Crystal & Theory & Remark & Schottky barrier height for electrons [eV] \\
\hline
1L GeSe contacted by Td-WTe2 & ML-r2SCAN+rVV10 with HSE06 band edges & this method failed a lab check & 1.5 \\
1L HfSe2 contacted by Au(111) & ML-r2SCAN+rVV10 with HSE06 band edges & this method failed a lab check & 0.2 \\
1L GeSe contacted by In(001) & ML-r2SCAN+rVV10 with HSE06 band edges & this method failed a lab check & 0.8 \\
monolayer MoSe2 on CoSi2(110) & ML-r2SCAN+rVV10 with HSE06 band edges & this method failed a lab check & 0.7 \\
1L HfS2 contacted by Ru(11-20) & ML-r2SCAN+rVV10 with HSE06 band edges & this method failed a lab check & 0.6 \\
1L GaTe contacted by IrO2(110) & ML-r2SCAN+rVV10 with HSE06 band edges & this method failed a lab check & 1.4 \\
1L MoSSe (S side down) contacted by Y(0001) & ML-r2SCAN+rVV10 with HSE06 band edges & this method failed a lab check & 0.6 \\
1L HfS2 contacted by Mg(0001) & ML-r2SCAN+rVV10 with HSE06 band edges & this method failed a lab check & 0.3 \\
1L Sb2Te3 contacted by Y(10-10) & ML-r2SCAN+rVV10 with HSE06 band edges & this method failed a lab check & 0.0 \\
monolayer Bi2Se3 on Mg(10-10) & ML-r2SCAN+rVV10 with HSE06 band edges & this method failed a lab check & -0.9 \\
1L PdSe2 contacted by Td-WTe2 & ML-r2SCAN+rVV10 with HSE06 band edges & this method failed a lab check & 1.1 \\
monolayer antimonene on Ir(100) & ML-r2SCAN+rVV10 with HSE06 band edges & this method failed a lab check & 1.0 \\